Formula, Space group, Functional, Electronic permittivity
rhombohedral LaO6Sr2Ta, R-3, ML-HSE06, 3.8